Rh5GeCu2 (space group Pbam, #55); ML-r²SCAN; cohesive energy: 4.99 eV/atom
C7H8BrN (space group P2_12_12_1, #19); ML-r2SCAN+rVV10; cohesive energy: 4.70 eV/atom
W4BiCs5O16 (space group C2/c, #15); ML-r²SCAN; cohesive energy: 5.47 eV/atom
Y2Co2S5 (space group P-4m2); ML-r2SCAN+rVV10; cohesive energy: 5.27 eV/atom
Ba3Al6CoP2Os2Pt (space group R-3m); ML-r²SCAN; cohesive energy: 4.76 eV/atom
Au2ZrSc (space group P4/mmm, #123); ML-r²SCAN; cohesive energy: 4.80 eV/atom
Zr4Sc8K3O8N8 (space group P321, #150); ML-r²SCAN; cohesive energy: 6.43 eV/atom
Zr2AsSi (space group P6_3/mmc, #194); ML-r²SCAN; cohesive energy: 5.79 eV/atom
GaTa3N6 (space group Pna21); ML-r²SCAN; cohesive energy: 6.56 eV/atom
Cr3O4 (space group P321, #150); ML-r²SCAN; cohesive energy: 5.34 eV/atom
La9C56 (space group C2/m, #12); ML-r2SCAN+rVV10; cohesive energy: 7.34 eV/atom
CoZnMnTa (space group F-43m, #216); ML-r²SCAN; cohesive energy: 4.36 eV/atom